ML-r2SCAN+U predicts that Sr4VCuSb2MoO12 in P1, triclinic has an average electron effective mass of 4.3 m₀.
ML-r2SCAN+rVV10 gives Li5Al9In7SbS28 in P2/m, monoclinic an average electron effective mass of 0.63 m₀.